Estimated by a model fitted to DFT

{"formula": "cubic ZnS", "case": "complex of P substituting for Zn and a F interstitial", "xc": "ML-predicted HSE06", "binding energy (positive if they attract) (P_Zn(+1) + F_i(-1) → P_Zn–F_i(0)) [eV]": 0.87}
{"formula": "zinc-blende SiC", "case": "V_C vacancy beside a Zn_Si substitution", "xc": "ML-predicted HSE06", "binding energy (Fermi level at the conduction band's bottom) [eV]": 2.36}
{"formula": "α-Al2O3", "case": "Li_Al-S_O pair", "xc": "ML-estimated HSE06", "binding energy (positive if they attract) (Li_Al(+1) + S_O(+3) → Li_Al–S_O(+4)) [eV]": 5.44}
{"formula": "beta-Ga2O3", "case": "nearest-neighbour pair of a single F interstitial and an extra O atom between lattice sites", "xc": "ML-predicted HSE06", "E_B (neutral) [eV]": 1.11}
{"formula": "quartz (SiO2)", "sg": "P3221", "case": "complex of F substituting for O and an extra, interstitial Li atom", "xc": "estimated HSE06", "binding energy (positive if they attract) (Fermi level at mid-gap) [eV]": -0.82}
{"formula": "monoclinic ZrO2", "sg": "P21/c", "case": "Cl_O-W_Zr complex", "xc": "ML-estimated HSE06", "Fermi-level-dependent binding energy at mid-gap [eV]": -0.18}
{"formula": "cubic diamond (C)", "case": "Sb in place of one C atom beside a Cl atom occupying a C site", "xc": "ML-predicted HSE06", "association energy for Cl_C(-2) + Sb_C(+1) + e⁻ → Cl_C–Sb_C(-2) [eV]": 4.81}
{"formula": "hexagonal La2O3", "case": "C on La's site next to Si on La's site", "xc": "ML-predicted HSE06", "binding energy with pair and constituents neutral [eV]": 2.46}
{"formula": "diamond cubic Si", "case": "Te substituting for Si next to a K_i interstitial", "xc": "ML-HSE06", "neutral complex dissociation energy [eV]": 0.41}
{"formula": "wurtzite AlN", "case": "Ta_Al substitutional defect with a single N vacancy as its nearest neighbour", "xc": "ML-HSE06", "equilibrium binding energy at the conduction band's bottom [eV]": 3.32}
{"formula": "HfZrO4", "sg": "Pc", "case": "La_Hf substitutional defect in the first coordination shell of substitutional In on the Zr site, an ordered alloy", "xc": "ML-predicted HSE06", "binding energy (positive if they attract) (between neutral defects) [eV]": 0.9}
{"formula": "monoclinic HfO2", "case": "one Na atom in place of a host Hf atom adjacent to As at a site normally held by Hf", "xc": "estimated HSE06", "binding energy (positive if they attract) (As_Hf(+1) + Na_Hf(0) → As_Hf–Na_Hf(+1)) [eV]": 0.85}
{"formula": "diamond-cubic Ge", "sg": "Fd-3m", "case": "iron atom occupying a germanium site beside an aluminum atom occupying a germanium site", "xc": "ML-estimated HSE06", "binding energy in the neutral charge state [eV]": 0.08}
{"formula": "periclase (MgO)", "case": "Lu_Mg-Be_i pair", "xc": "ML-estimated HSE06", "binding energy (attraction positive) for Lu_Mg(0) + Be_i(0) + e⁻ → Lu_Mg–Be_i(-1) [eV]": 0.79}
{"formula": "ZB GaAs", "case": "nearest-neighbour configuration of an interstitial Cl atom and substitutional C on the As site", "xc": "ML-predicted HSE06", "binding energy for all-neutral constituents [eV]": 1.62}
{"formula": "zinc-blende BAs", "case": "Ga on As's site next to interstitial Cu", "xc": "surrogate HSE06", "fixed-charge binding energy for Ga_As(0) + Cu_i(+1) → Ga_As–Cu_i(+1) [eV]": 0.61}